Within ML-HSE06, a selenium-on-gallium antisite defect in GaCuSeS (Cc) (remark: further charges may be stable) is found to have a transition level below conduction band (+1/0) of 1.3 eV.
Indium-site iron in indium aluminum nitride (InAl2N3) (Cc) was studied in ML-r2SCAN with HSE06 band edges (remark: further charges may be stable), where its transition level below conduction band (+1/0) equals 2.8 eV.
An oxygen-on-bromine antisite defect in Bi2ErO4Br (P4/mmm) was studied in ML-HSE06 (remark: further charges may be stable; 4f levels left out), where its transition level below conduction band (+1/0) equals 1.6 eV.
N on O's site in Ca2Pt3O8 (R-3m) was studied in ML-r2SCAN with HSE06 band edges (remark: further charges may be stable), where its transition level below conduction band (+1/0) equals 3.1 eV.
Within ML-DD-RSH-CAM, oxygen-site nitrogen in barium oxide (BaO3) (P-421m) (remark: further charges may be stable) is found to have a transition level below conduction band (+1/0) of 3.8 eV.
Within ML-DD-RSH-CAM, zinc-site iron in magnesium zinc oxide (MgZn3O4) (Pmn21) (remark: further charges may be stable) is found to have a transition level below conduction band (+1/0) of 1.0 eV.
Within ML-HSE06, oxygen-site chlorine in zircon-type VYO4 (remark: further charges may be stable) is found to have a transition level below conduction band (+1/0) of 1.5 eV.
A strontium-on-germanium antisite defect in Sr2GeSiN4 (I-4) was studied in ML-HSE06 (remark: further charges may be stable), where its transition level below conduction band (+1/0) equals 3.6 eV.
Within ML-r2SCAN with HSE06 band edges, interstitial hydrogen in CuSrSeF (P4/nmm) (remark: further charges may be stable) is found to have a transition level below conduction band (+1/0) of 1.6 eV.
Within ML-DD-RSH-CAM, oxygen-site sulfur in GeO2 (Pbcn) (remark: further charges may be stable) is found to have a transition level below conduction band (+1/0) of 2.7 eV.
Selenium-site iodine in beryllium selenide (BeSe2) (Pa-3) was studied in ML-r2SCAN with HSE06 band edges (remark: further charges may be stable), where its transition level below conduction band (+1/0) equals 1.4 eV.
At on O's site in BaCu2O2 (I41/amd) was studied in ML-HSE06 (remark: further charges may be stable), where its transition level below conduction band (+1/0) equals 0.8 eV.
Within ML-r2SCAN+rVV10 with HSE06 band edges, interstitial Rh in LaRhTe (F-43m) (remark: further charges may be stable) is found to have a transition level below conduction band (+1/0) of 0.4 eV.
Interstitial H in AgMg2InSe4 (Cm) was studied in ML-HSE06 (remark: further charges may be stable), where its transition level below conduction band (+1/0) equals 0.0 eV.
Within ML-HSE06, C on N's site in Be3N2 (Ia-3) (remark: further charges may be stable) is found to have a transition level below conduction band (+1/0) of 3.9 eV.
Within ML-r2SCAN with HSE06 band edges, hydrogen-site dysprosium in magnesium aluminum hydride (MgAlH5) (P21/c) (remark: further charges may be stable; 4f levels left out) is found to have a transition level below conduction band (+1/0) of 1.1 eV.
Zinc-site cerium in cadmium zinc telluride (CdZnTe2) (I-42d) was studied in ML-HSE06 (remark: further charges may be stable), where its transition level below conduction band (+1/0) equals 0.1 eV.
Tellurium-site fluorine in zinc-blende MgTe was studied in ML-r2SCAN with HSE06 band edges (remark: further charges may be stable), where its transition level below conduction band (+1/0) equals 1.0 eV.
P on Ga's site in GaAl3N4 (Cm) was studied in ML-HSE06 (remark: further charges may be stable), where its transition level below conduction band (+1/0) equals 1.5 eV.
Within ML-HSE06, interstitial hydrogen in magnesium cadmium oxide (MgCdO2) (Cm) (remark: further charges may be stable) is found to have a transition level below conduction band (+1/0) of 0.0 eV.
Bismuth-site lead in BiSbO4 (P21/c) was studied in ML-r2SCAN with HSE06 band edges (remark: further charges may be stable), where its transition level below conduction band (+1/0) equals 2.9 eV.
Niobium-site tungsten in calcium niobium oxide (Ca4Nb2O9) (P63/m) was studied in ML-r2SCAN with HSE06 band edges (remark: further charges may be stable), where its transition level below conduction band (+1/0) equals 1.5 eV.
A phosphorus-on-tin antisite defect in chalcopyrite SnMgP2 was studied in ML-HSE06 (remark: further charges may be stable), where its transition level below conduction band (+1/0) equals 0.4 eV.
A nitrogen-on-lanthanum antisite defect in calcium lanthanum nitride (Ca3La2N4) (C2/c) was studied in ML-HSE06 (remark: further charges may be stable), where its transition level below conduction band (+1/0) equals 0.8 eV.
Within ML-HSE06, Sb on Te's site in Li3BTe3 (Pm) (remark: further charges may be stable) is found to have a transition level below conduction band (+1/0) of 1.8 eV.
Within ML-HSE06, zinc-site aluminum in sodium zinc tantalum oxide (NaZnTaO4) (P21/c) (remark: further charges may be stable) is found to have a transition level below conduction band (+1/0) of 0.3 eV.
Oxygen-site nitrogen in barium calcium oxide (Ba4CaO5) (I4/m) was studied in ML-HSE06 (remark: further charges may be stable), where its transition level below conduction band (+1/0) equals 2.4 eV.
Scandium-site zirconium in scandium selenide (Sc2Se3) (Fddd) was studied in ML-r2SCAN+rVV10 with HSE06 band edges (remark: further charges may be stable), where its transition level below conduction band (+1/0) equals 0.0 eV.
Interstitial hydrogen in magnesium titanium oxide (Mg2Ti3O8) (P63mc) was studied in ML-DD-RSH-CAM (remark: further charges may be stable), where its transition level below conduction band (+1/0) equals 1.0 eV.
Within ML-r2SCAN+rVV10 with HSE06 band edges, an arsenic self-interstitial in MgAs2O4 (P21/c) (remark: further charges may be stable) is found to have a transition level below conduction band (+1/0) of 2.4 eV.
Aluminum-site samarium in AlScCO (P63mc) was studied in ML-DD-RSH-CAM (remark: further charges may be stable; 4f levels left out), where its transition level below conduction band (+1/0) equals 2.2 eV.
Within ML-HSE06, interstitial hydrogen in perovskite RhLaO3 (remark: further charges may be stable) is found to have a transition level below conduction band (+1/0) of 0.3 eV.